Surrogate-model predictions for possibly hypothetical materials (not calculations):

Q: What does ML-r2SCAN+U and HSE06 give for Fe₇Mn₃O₁₃I in F4̄3c, #219?
A: The wavenumber of the most intense infrared band is 376 1/cm.

Q: What does ML-r2SCAN+rVV10 and r2SCAN give for Ca₅OSe₄ in I4/m, #87?
A: The wavenumber of the most intense infrared band is 268 1/cm.

Q: What does ML-r2SCAN+rVV10 and r2SCAN give for YCuBaTeSe₂ in P2₁, #4?
A: The wavenumber of the most intense infrared band is 151 1/cm.

Task: estimate the ML-r2SCAN+U and HSE06 result for Au₄Sc₃Y₉O₂₄ in P1̄, #2.
Answer: wavenumber of the most intense infrared band 407 1/cm

Q: What does ML-r²SCAN give for CeSrKSbO₆ in F4̄3m, #216?
A: The wavenumber of the most intense infrared band is 530 1/cm.

Q: What does ML-r2SCAN+rVV10 and r2SCAN give for Ag₉Nb₂TaSe₁₂ in P1, #1?
A: The wavenumber of the most intense infrared band is 286 1/cm.

Task: estimate the ML-r²SCAN result for GaCaSrF₇ in P2/c, #13.
Answer: wavenumber of the most intense infrared band 431 1/cm

Q: What does ML-r2SCAN+rVV10 and r2SCAN give for Ag₂BaSiTe₃S in P1, #1?
A: The wavenumber of the most intense infrared band is 498 1/cm.

Q: What does ML-r2SCAN+rVV10 and HSE06 give for MgC₆O₂N₆H₈ in P3m1, #156?
A: The wavenumber of the most intense infrared band is 2860 1/cm.

Q: What does ML-r²SCAN give for Al₂GaCuO₅ in P2₁/m, #11?
A: The wavenumber of the most intense infrared band is 491 1/cm.

Task: estimate the ML-r²SCAN result for NaZnF3 in Pm-3m.
Answer: wavenumber of the most intense infrared band 376 1/cm

Task: estimate the ML-r2SCAN+U and HSE06 result for Ba₃Co₃IrO₁₄P₂ in P321, #150.
Answer: wavenumber of the most intense infrared band 986 1/cm

Q: What does ML-r2SCAN+U and HSE06 give for MoBiSrO₄ in C2/c, #15?
A: The wavenumber of the most intense infrared band is 457 1/cm.

Q: What does ML-r²SCAN give for CuK₅O₂S in P4/mmm, #123?
A: The wavenumber of the most intense infrared band is 600 1/cm.

Q: What does ML-r2SCAN+rVV10 and r2SCAN give for LaBi15W8O48 in P1?
A: The wavenumber of the most intense infrared band is 563 1/cm.

Q: What does ML-r²SCAN give for BiAg₅F₈ in I4̄m2, #119?
A: The wavenumber of the most intense infrared band is 180 1/cm.

Task: estimate the ML-r²SCAN result for BH8C6N5 in P21/m.
Answer: wavenumber of the most intense infrared band 2457 1/cm

Task: estimate the ML-r²SCAN result for TiCa₃O₅ in I4/mcm, #140.
Answer: wavenumber of the most intense infrared band 583 1/cm

Q: What does ML-r2SCAN+U and HSE06 give for AgCoRuF6 in P4/n?
A: The wavenumber of the most intense infrared band is 509 1/cm.

Task: estimate the ML-r2SCAN+rVV10 and HSE06 result for SnRb₆Cl₈ in R3̄, #148.
Answer: wavenumber of the most intense infrared band 143 1/cm

Task: estimate the ML-r²SCAN result for SrLaInO4 in Pmc21.
Answer: wavenumber of the most intense infrared band 250 1/cm

Task: estimate the ML-r²SCAN result for PdU₂PS₄ in I4̄, #82.
Answer: wavenumber of the most intense infrared band 302 1/cm

Task: estimate the ML-r²SCAN result for Na3Au3Se4S2 in Cm.
Answer: wavenumber of the most intense infrared band 278 1/cm

Q: What does ML-r²SCAN give for ZnFe₂SiTe₂S₂ in C2, #5?
A: The wavenumber of the most intense infrared band is 426 1/cm.

Task: estimate the ML-r2SCAN+rVV10 and r2SCAN result for ordered CaTe₀.₂S₀.₈ in I4/m, #87.
Answer: wavenumber of the most intense infrared band 219 1/cm

Q: What does ML-r2SCAN+U and HSE06 give for RaCr2O4 in Fd-3m?
A: The wavenumber of the most intense infrared band is 442 1/cm.

Task: estimate the ML-r²SCAN result for YAcTeO6 in P-31c.
Answer: wavenumber of the most intense infrared band 447 1/cm

Task: estimate the ML-r2SCAN and HSE06 result for Cr₃TlSe₅ in C2/m, #12.
Answer: wavenumber of the most intense infrared band 244 1/cm

Task: estimate the ML-r2SCAN+rVV10 and r2SCAN result for BiInSe₃ in Amm2, #38.
Answer: wavenumber of the most intense infrared band 105 1/cm

Task: estimate the ML-r2SCAN+U and HSE06 result for Cu₈Ca₃O₁₁ in Pmmn, #59.
Answer: wavenumber of the most intense infrared band 513 1/cm

Q: What does ML-r2SCAN+rVV10 and r2SCAN give for Gd₂RbCsTe₄ in P6̄m2, #187?
A: The wavenumber of the most intense infrared band is 105 1/cm.

Q: What does ML-r2SCAN+U and HSE06 give for NaFeNb2O7 in P21/m?
A: The wavenumber of the most intense infrared band is 455 1/cm.